# Properties predicted by machine learning for materials that may not exist (not first-principles results)

Calculations on monoclinic C8H6Te5Mn [C2/c, monoclinic] with ML-r2SCAN+rVV10 yield an estimated least direct gap slope with log volume of 0.84 eV.